ML-r2SCAN+rVV10 with HSE06 band edges predicts that sodium(110) on a sodium chloride (001) substrate has an E$_{c}$ − E$_{F}$ at the interface of 1.3 eV.
ML-DFT-r2SCAN predicts that tetragonal GaAl$_{6}$Sb$_{7}$ in P4bm has a static dielectric constant κ of 12.
ML-DFT-r2SCAN gives Sr2NiRh in R3m a bulk modulus B$_{0}$ of 29 GPa.
ML-DFT-r2SCAN gives monoclinic Ba$_{7}$Bi$_{4}$O in C2/m a high-frequency dielectric constant ε$_{∞}$ (r2SCAN) of 7.9.